# ML estimates for possibly hypothetical materials (not calculations)

With ML-r2SCAN meta-GGA, we obtain for Ta0.81Ti0.19 metallic glass (remark: a learned potential made the glass; the modulus is about 15% above a fully relaxed glass's) a Young's modulus of 124 GPa.

Calculations on a-(SiO2)0.81(Al2O3)0.101(Y2O3)0.089 with ML-r2SCAN+rVV10 (remark: a learned potential made the glass) yield a Young's modulus of 77 GPa.